crystal; symmetry; system; theory; remark; result
Rh(100) contact to 1L HfS₂; -; -; ML-r²SCAN+rVV10 with HSE06 band edges; this method failed a lab check; n-type SBH 0.60 eV
strontium nitride fluoride; Fd3̄m; hydrogen interstitial (Hᵢ), in the growth limit that most favours this defect; ML-r²SCAN with HSE06 band edges; further charges may be stable; ΔH_f (E_F = E_VBM + E_g/2) 0.12 eV
Co₂Si on top of O-terminated diamond(001); -; -; ML-r²SCAN with HSE06 band edges; this method failed a lab check; n-type SBH 3.17 eV
potassium hexabromotitanate; Fm3̄m; (1 1 0) facet, from the bulk band edges; ML-HSE06; -; IP 7.25 eV
BaCaCu4O8; Cmmm; O vacancy; ML-DD-RSH-CAM; further charges may be stable; donor level (+/0) above E_v 1.87 eV
BeZn7InAuO10; P-1; -; ML-r²SCAN and PBEsol+U; -; static k value 10.1
YGa₂ on top of CdTe(110); -; -; ML-r²SCAN with HSE06 band edges; this method failed a lab check; n-type SBH -0.01 eV
SnGa₂Tl₄I₈; I4; -; ML-r²SCAN+rVV10; -; CBM effective mass 0.43 m_e
Nb₂CS₂ contact to 1L MoSSe (Se side down); -; -; ML-r²SCAN+rVV10 with HSE06 band edges; this method failed a lab check; n-type SBH 1.73 eV
Rb₂Ga₂B₂P₄O₁₈H₂; P1; -; ML-r2SCAN; -; shear elastic modulus 37.5 GPa
junction between InGaAs (43.75% In) and In₀.₅₆₂₅Al₀.₄₃₇₅As₀.₄₃₇₅Sb₀.₅₆₂₅ on a (001) GaSb substrate; -; -; ML-HSE06 with spin–orbit coupling; this method failed a lab check; valence-band edge of In₀.₄₃₇₅Ga₀.₅₆₂₅As above that of In₀.₅₆₂₅Al₀.₄₃₇₅As₀.₄₃₇₅Sb₀.₅₆₂₅ -0.03 eV
MgHf2O5; Cmcm; -; ML-HSE06 with spin-orbit coupling where it matters, over all directions; -; CBM effective mass 0.62 m_e
CoSiB₂O₆; R3̄; -; ML-r²SCAN+U; -; ion-clamped dielectric constant 3.36
NiSb₂ on top of Si(001); -; -; ML-r²SCAN with HSE06 band edges; this method failed a lab check; n-type SBH 0.62 eV
a-Hf₀.₆Sr₀.₁₆Zr₀.₁₂Al₀.₁₂O₁.₇₈; -; -; ML-r2SCAN; a learned potential made the glass; static dielectric constant ε_0 17.0
ZnMgTe₂; P4̄m2; cobalt atom occupying a magnesium lattice site (CoMg), in the growth limit that most favours this defect; ML-r²SCAN+rVV10 with HSE06 band edges; further charges may be stable; ΔH_f (E_F = E_VBM + E_g/2) 0.43 eV
TaZr on Al₂O₃, with 4.5 interfacial O atoms per nm²; -; -; ML-r2SCAN; "a learned potential made the glass; this method failed a lab check"; effective workfunction Φ_eff 3.71 eV
palladium; -; dilute Ge dopant; ML-r2SCAN; -; solution energy relative to the elemental solute -1.45 eV
Al₉Ni₂Sr; P6/mmm; -; ML-r2SCAN; -; electron-phonon resistivity at 300 K 20.1 micro-ohm cm
Sr(111) on an Al₂O₃(011̄2) (corundum structure) substrate; -; -; ML-r²SCAN+rVV10 with HSE06 band edges; -; n-type SBH 2.84 eV
Al₂Sc₄O₉; P3̄c1; -; ML-HSE06; -; predicted band-gap energy 6.25 eV
Tl₂P₂O₆; Immm; -; ML-HSE06; -; ion-clamped dielectric constant 3.02
amorphous Si26As19Se55; -; -; ML-r²SCAN+rVV10; a learned potential made the glass; formation energy per atom -0.26 eV/atom
RhBaP; P2₁3; -; ML-r2SCAN; -; electron-phonon resistivity at 300 K 58 micro-ohm cm